Machine-learning estimates, not calculations

3C-silicon carbide, vanadium interstitial migration, q=0 | ML-DFT-r2SCAN | migration barrier 2.02 eV
monoclinic hafnia (P21/c), complex formed by a Te-on-O substitution and an O-site vacancy | estimated DFT-HSE06 (remark: shallow levels aren't counted) | (+6/+4) defect level above the top of the valence band 0.67 eV